Surrogate-model predictions for materials that may not exist (not simulated directly)

monoclinic Rb3Ag2Ge4Rh2Br19 [C2/m, No. 12]
functional: ML-r2SCAN+rVV10
m_h*: 2.2 m_e

CsK2HgF6 [P21/c]
functional: ML-r2SCAN
m_h*: 19 m_e

monoclinic Ac3Zr2Si10N19 [Cc, No. 9]
functional: ML-r2SCAN
m_h*: 3.0 m_e

tetragonal Na2CdOF2 [P4/nmm, No. 129]
functional: ML-r2SCAN+rVV10
m_h*: 1.3 m_e